Machine-learning estimates, not calculations

film of tetragonal SrGa₄(103) on α2-Ti₃Al(10-10) | ML-estimated r2SCAN+rVV10 | work of separation per unit area 2.57 J/m2
film of cubic lithium antimonide (110) on ilmenite-type calcium stannate (10-14) | ML-estimated r2SCAN+rVV10 | work of separation per unit area 1.33 J/m2